Properties predicted by machine learning for materials that may not exist (not first-principles results):

[ML-r²SCAN] Ta (space group Im-3m), dilute Nb solute: heat of solution from its element = 0.06 eV
[ML-r²SCAN] cubic PdIrP (space group Fm3̄m): bulk modulus = 230 GPa
[ML-r²SCAN] trigonal PdAl₆ (space group P3m1), (112̄0)-oriented surface: adsorption energy of NH3 by r2SCAN = -0.94 eV
[ML-r2SCAN+rVV10] Y3AuS6 (space group P-1): bulk modulus = 69 GPa
[ML-r²SCAN] tetragonal YTlS₃ (space group I4₁/amd): electronic permittivity by r2SCAN = 6.93
[ML-r²SCAN] rhombohedral Ti₆MnAl (space group R3̄m): estimated band gap = 0.00 eV
[ML-r2SCAN+U+rVV10] hexagonal RbLiUCl₅ (space group P6̄m2): mean electron mass = 7.9 electron masses
[ML-r2SCAN+rVV10] amorphous Te78La18Si4 oxide (remark: a learned potential made the glass): Young's modulus = 45.0 GPa
[ML-r²SCAN] monoclinic Na₈PbO₆ (space group Cm): mean electron mass = 0.44 electron masses
[ML-HSE] Y2Si2O7 (space group P21/c), V on Y's site (remark: further charges may be stable): transition level above valence band (0/-1) = 4.33 eV
[ML-r2SCAN+rVV10 with HSE06 band edges] Xe(111) contacted by Nb₂AlC(0001) (remark: this method failed a lab check): electron barrier = 3.20 eV
[ML-r2SCAN with HSE06 band edges] triclinic SrTiO₃ (space group P1̄), Tm on the Sr site (TmSr), in the growth regime where the defect forms most readily (remark: further charges may be stable): formation energy with Fermi level in mid gap = -0.76 eV
[ML-r²SCAN] amorphous As85Ti15 oxynitride with 40% N (remark: a learned potential made the glass): estimated gap with tail states = 1.87 eV
[ML-HSE06+SOC] In₀.₄₃₇₅Al₀.₁₈₇₅Ga₀.₃₇₅As/In₀.₄₃₇₅Al₀.₅₆₂₅As heterojunction, pseudomorphic on InP(001) (remark: this method failed a lab check): electron barrier from the first layer into the second = 0.40 eV
[ML-r2SCAN+rVV10] monoclinic C₁₂H₁₁N₃O₅ (space group P2₁): estimated band gap = 2.19 eV
[ML-HSE06+SOC] InAs₀.₄₃₇₅P₀.₅₆₂₅/Al₀.₂₅Ga₀.₇₅As₀.₀₆₂₅P₀.₉₃₇₅ heterojunction, pseudomorphic on GaAs(110) (remark: this method failed a lab check): electron barrier from the first layer into the second = 0.48 eV